{"formula": "lanthanum indate/Sr0.5Ba0.5ZrO3, pseudomorphic on AgNbO3(001)", "xc": "an ML model of a dielectric-dependent hybrid with spin–orbit coupling", "remark": "this method failed a lab check", "band offset VBM(LaInO3) − VBM(Ba0.5Sr0.5ZrO3) [eV]": 0.7}
{"formula": "FeAl6(001)/rhombohedral barium titanate (11-20) stack", "xc": "ML-r2SCAN+rVV10 with HSE06 band edges", "remark": "this method failed a lab check", "φBn [eV]": 0.2}